Calculated results with some random noise added

At the approximate HSE06 level, a complex of substitutional scandium on the zirconium site and a missing oxygen atom in monoclinic zirconium dioxide (space group P21/c, No. 14) shows a double donor level (1+/2+) above Ev of -0.01 eV.

According to approximate HSE06, substitutional carbon on the oxygen site in alpha-aluminum oxide (space group R-3c, No. 167) has a double acceptor level (2-/1-) above Ev of 5.66 eV.

According to approximate HSE06, a complex of substitutional hafnium on the silicon site and a sodium interstitial defect in α-quartz silica (space group P3221, No. 154) (remark: the host may rearrange around Hf_Si–Na_i(-1)) has a transition level (1-/1+) above Ev of 6.35 eV.

According to approximate HSE06, C on Si's site next to a vacancy of Si in diamond cubic Si (space group Fd-3m) has a donor level (0/1+) above Ev of 0.8 eV.

According to approximate HSE06, Be on Ga's site next to Ti on Ga's site in β-Ga2O3 (space group C2/m) has an acceptor level (1-/0) above Ev of 4.18 eV.

According to approximate HSE06, a complex of substitutional magnesium on the hafnium site and a missing oxygen atom in baddeleyite-type hafnia has an acceptor level (1-/0) above Ev of 3.7 eV.

At the approximate HSE06 level, a complex of substitutional aluminum on the silicon site and substitutional carbon on the nitrogen site in disilicon dinitride oxide (Si2N2O) (space group Cmc21, No. 36) shows an acceptor level (1-/0) above Ev of 1.96 eV.

According to approximate HSE06, O on Se's site next to Re on W's site in 2H-WSe2 (space group P63/mmc) has a donor level (0/1+) above Ev of 0.72 eV.

According to approximate HSE06, a complex of a carbon-on-silicon antisite defect and a hydrogen interstitial defect in 4H-silicon carbide (space group P63mc, No. 186) has a donor level (0/1+) above Ev of 1.52 eV.

According to approximate HSE06, a complex of substitutional aluminum on the lanthanum site and a native oxygen interstitial in hexagonal lanthana has a donor level (0/1+) above Ev of 1.26 eV.